ML estimates for known or invented materials.

Within ML-r²SCAN+U, ZnPt3O4 (space group Cmmm, orthorhombic) is found to have a mass per unit volume of 12.2 g/cm3. Within ML-r2SCAN meta-GGA, NdRhAs (space group Pnma, orthorhombic) is found to have a volume-normalized absorption cross section of a small nanosphere in water (700–1350 nm) of 6.37 μm²/μm³. Within ML-r²SCAN shifted to the HSE06 gap with spin–orbit coupling, PtSe2Cl2 (space group C2/m, monoclinic) is found to have an estimated absorption onset relative to the band gap of 0.192 eV. Within ML-r2SCAN meta-GGA, SrRh6ZnP3 (space group P-6m2, hexagonal) is found to have an interband contribution to ε2 at 3 eV of 13.1. TbSc3Cd2Ag12B3 (space group F-43m, cubic) was studied in ML-r2SCAN meta-GGA, where its C44 equals 37.5 GPa. ErAs5O14 (space group C2/c, monoclinic) was studied in ML-r²SCAN shifted to the HSE06 gap, where its RI at 589 nm equals 1.81. Within ML-r²SCAN+rVV10, GdSeI (space group Pmmn, orthorhombic) is found to have an estimated direct gap Eg,dir with spin-orbit coupling included of 2.30 eV. ZrMo2O8 (space group P-3m1, trigonal) was studied in ML-r²SCAN+rVV10 shifted to the HSE06 gap, where its maximum theoretical PV efficiency for a 0.5-micrometer-thick absorber (direct absorption only) equals 0.0 %. Y11Ta3O24 (space group P1) was studied in ML-r2SCAN meta-GGA, where its maximum longitudinal piezoelectric coefficient e33* equals 0.97 C m⁻². ZrTi2Sr3 (space group Pmm2, orthorhombic) was studied in ML-r2SCAN meta-GGA, where its Debye sound velocity vD equals 2.18 km/s. Within ML-r2SCAN meta-GGA, Lu4AgBiS2O14 (space group P21, monoclinic) is found to have a zero-point vibrational energy (ZPVE) of 72.6 meV/atom. Within ML-r²SCAN+rVV10 shifted to the HSE06 gap, Cs3Sr2NpSe6 (space group C2/m, monoclinic) is found to have a RI at 589 nm of 2.44. Cr12Pt3Ga (space group Pmmm, orthorhombic) was studied in ML-r2SCAN meta-GGA, where its volume per atom equals 13.7 Å³ per atom. RaCu2O2 (space group I41/amd, tetragonal) was studied in ML-r2SCAN meta-GGA, where its minimum phonon thermal conductivity equals 0.574 W/m·K. Within ML-r2SCAN meta-GGA, Ir7Al (space group Fm-3m, cubic) is found to have a Poisson ratio of 0.252. Within ML-r2SCAN meta-GGA, PuRhB4 (space group Cmmm) is found to have an interband contribution to ε2 at 1.5 eV of 23.6. Ba2CuTeO6 (space group Fm-3m, cubic) was studied in ML-HSE06 hybrid DFT, where its optical birefringence equals 0.012. Within ML-r2SCAN meta-GGA, InSbS4 (space group P21/c, monoclinic) is found to have a transverse sound velocity of 2.15 km/s. Within ML-r2SCAN meta-GGA, Ca2Pd (space group C2/m, monoclinic) is found to have an interband contribution to ε2 at 1 eV of 30.4. Within ML-r²SCAN+U, CuMn2AlO6 (space group C2/c, monoclinic) is found to have a B of 111 GPa. Within ML-r²SCAN with HSE06 band edges, LaPb3/ZnO(10-10) (remark: this method failed a lab check) is found to have a ΦBp of 2.73 eV. TaO9 (space group P4/mmm, tetragonal) was studied in ML-r2SCAN meta-GGA, where its volume-normalized absorption cross section of a small nanosphere in water (700–1350 nm) equals 11.7 μm²/μm³. Within ML-r2SCAN meta-GGA, SrCuBiSeS2 (space group Cmcm, orthorhombic) is found to have an estimated rate of change of the minimum vertical gap with the natural logarithm of volume of -4.02 eV. AlBi15Br48 (space group Cm, monoclinic) was studied in ML-HSE06+D3, where its mass per unit volume equals 5.60 g/cm3.